Surrogate-model predictions

* RuAl(110) on MoO2(010) (tugarinovite structure): surrogate r2SCAN+rVV10 (remark: this method has passed no lab check, and failed one on pairs that react) interface separation energy 2.6 J/m²
* film of hexagonal VB2(10-11) on bcc Mo(111): surrogate r2SCAN+rVV10 work of separation per unit area 4 J/m²